Surrogate-model predictions

- beta-gallium oxide, pair made of a Sc-for-Ga substitution and an O-site vacancy: surrogate HSE06 hybrid DFT (remark: shallow levels aren't counted) (2+/0) charge transition level above the VBM 2.79 eV
- orthorhombic yttrium fluoride, Co_i diffusion, q = +2: ML-r2SCAN meta-GGA migration barrier 1.62 eV
- quartz (silica) (space group #154), pair made of a Ga-for-Si substitution and a K-for-Si substitution: ML-HSE06 hybrid DFT binding energy ((Ga_Si–K_Si) (q = +1) formed from Ga_Si (q = 0) + K_Si (q = +1), > 0 is attractive) 1.64 eV
- hexagonal gallium nitride, pair made of an As-for-N substitution and a Hf-for-Ga substitution: ML-estimated HSE06 hybrid DFT (remark: shallow levels aren't counted) (2+/+) charge transition level above the VBM 0.04 eV
- garnet YAG, Cr_i diffusion, q = +1: surrogate r2SCAN meta-GGA migration barrier 0.63 eV
- h-boron nitride (space group #194), pair made of a Mo-for-B substitution and N on the B site: ML-estimated HSE06 hybrid DFT binding energy (neutral pair from neutral constituents, > 0 is attractive) 1.43 eV
- rutile titanium dioxide, pair made of a B-for-Ti substitution and an Y-for-Ti substitution: ML-predicted HSE06 hybrid DFT (remark: shallow levels aren't counted) (0/2−) charge transition level above the VBM 0.84 eV
- ordered Hf0.5Zr0.5O2 (space group #7), pair made of an Al-for-Hf substitution and a Ti-for-Zr substitution, ordered alloy phase: ML-HSE06 hybrid DFT (remark: shallow levels aren't counted) (2−/3−) charge transition level above the VBM 5.26 eV
- polar orthorhombic hafnium oxide (space group #29), pair made of an interstitial Cu atom and an interstitial F atom: estimated HSE06 hybrid DFT (remark: shallow levels aren't counted) (3+/2+) charge transition level below the CBM 5.72 eV
- MgO (space group Fm-3m), Be on Mg's site next to Li on Mg's site: ML-predicted HSE06 hybrid DFT binding energy (Fermi energy at mid-gap, > 0 is attractive) 0.24 eV
- 4H-silicon carbide, pair made of an In-for-Si substitution and a Te-for-Si substitution: ML-predicted HSE06 hybrid DFT binding energy ((In_Si–Te_Si) (q = -1) formed from In_Si (q = -1) + Te_Si (q = 0), > 0 is attractive) 0.11 eV
- wurtzite BeO (space group P63mc), Hf on Be's site next to a vacancy of Be: ML-HSE06 hybrid DFT binding energy ((Hf_Be–V_Be) (q = -2) formed from Hf_Be (q = 0) + V_Be (q = -2), > 0 is attractive) 0.9 eV
- c-silicon, pair made of Al at a substitutional site and Zn at a substitutional site: estimated HSE06 hybrid DFT binding energy ((Al_Si–Zn_Si) (q = -1) formed from Al_Si (q = -1) + Zn_Si (q = 0), > 0 is attractive) 0.89 eV
- α-quartz germanium dioxide, C_i diffusion, q = 0: surrogate r2SCAN meta-GGA migration barrier 2.2 eV
- alpha-alumina (space group #167), pair made of a La-for-Al substitution and an interstitial Cu atom: ML-predicted HSE06 hybrid DFT binding energy (neutral pair from neutral constituents, > 0 is attractive) 0.58 eV
- CuAu-I ordered In0.5Ga0.5As, pair made of a Br-for-As substitution and a Sn-for-In substitution, ordered alloy phase: estimated HSE06 hybrid DFT (remark: shallow levels aren't counted) (3+/+) charge transition level above the VBM 0.31 eV
- orthorhombic nickel monosilicide, diffusion of Si-site In via Si vacancies: ML-predicted r2SCAN meta-GGA migration barrier 2 eV
- bixbyite indium oxide, pair made of a Nb-for-In substitution and a S-for-O substitution: surrogate HSE06 hybrid DFT binding energy ((Nb_In–S_O) (q = +8) formed from Nb_In (q = +2) + S_O (q = +6), > 0 is attractive) -2.69 eV
- fluorite ceria, pair made of an In-for-Ce substitution and an interstitial Mn atom: surrogate HSE06 hybrid DFT binding energy (Fermi energy at mid-gap, > 0 is attractive) 1.32 eV
- AlAs (space group F-43m), vanadium migration by the interstitial mechanism, zinc-blende, charge -1: estimated HSE06 hybrid DFT migration barrier 1.4 eV
- wurtzite zinc oxide (space group #186), pair made of a Na-for-Zn substitution and an interstitial Fe atom: surrogate HSE06 hybrid DFT binding energy ((Na_Zn–Fe_i) (q = +1) formed from Na_Zn (q = -1) + Fe_i (q = +2), > 0 is attractive) 1.46 eV
- rutile tin dioxide, diffusion of Sn-site W via Sn vacancies, q = -4: surrogate r2SCAN meta-GGA migration barrier 3.56 eV
- monoclinic zirconia (space group #14), pair made of a C-for-Zr substitution and a Ca-for-Zr substitution: ML-estimated HSE06 hybrid DFT binding energy (neutral pair from neutral constituents, > 0 is attractive) 1.53 eV
- zinc-blende ZnSe (space group #216), pair made of an Y-for-Zn substitution and an interstitial H atom: ML-estimated HSE06 hybrid DFT binding energy ((Y_Zn–H_i) (q = 0) formed from Y_Zn (q = +1) + H_i (q = -1), > 0 is attractive) 0.82 eV